| compound | space group | theory | result |
|---|---|---|---|
| olivine-type Al₂BeO₄ | - | ML-r2SCANh | electronic permittivity 3.0 |
| In₂GeSe | I4̄2d | ML-r2SCAN and r2SCAN+rVV10 | electronic permittivity 13 |
| BaGeS3 | Pm | ML-r²SCAN | electronic permittivity by r2SCAN 4.8 |
| PbMgO₃ | Pm3̄m | ML-r²SCAN | electronic permittivity by r2SCAN 5.8 |
| F₃Ag₃Lu₄O₉ | P2/m | ML-HSE | electronic permittivity 4.6 |
| HfGa₂O₅ | P2₁/c | ML-HSE | electronic permittivity 3.7 |
| Rb6Cd2HgCl12 | R-3 | ML-r²SCAN | electronic permittivity by r2SCAN 2.8 |
| MgErCsSe₃ | Cmcm | ML-HSE | electronic permittivity 4.5 |
| SrTaO2N | Pmna | ML-r²SCAN | electronic permittivity 6.6 |
| HfNi₃O₅ | Cm | ML-r2SCAN+U and HSE06 | electronic permittivity 4.4 |
| PbScCsS₃ | C2/c | ML-r²SCAN | electronic permittivity by r2SCAN 5.4 |
| VSn7O16 | Immm | ML-HSE | electronic permittivity 4.2 |
| SrHBr | P4/nmm | ML-HSE | electronic permittivity 3.6 |
| Ga₄MnZnS₈ | C2 | ML-r²SCAN | electronic permittivity 5.5 |
| Sn₁₆Sc₂Ba₁₃O₄₈ | R3m | ML-r²SCAN | electronic permittivity 4.1 |
| CsYZn2Br2Cl6 | R-3 | ML-r²SCAN | electronic permittivity 2.8 |